# Output of a DFT surrogate for known or invented materials (not simulated directly)

compound	space group	method	remark	result
Ga5Co10CN2	#87	ML-r²SCAN	-	formation enthalpy -0.05 eV/atom
cubic LaNi2(100) deposited on hexagonal zinc oxide (10-10)	-	ML-r2SCAN+rVV10 with HSE06 band edges	this method failed a lab check	electron barrier height -0.21 eV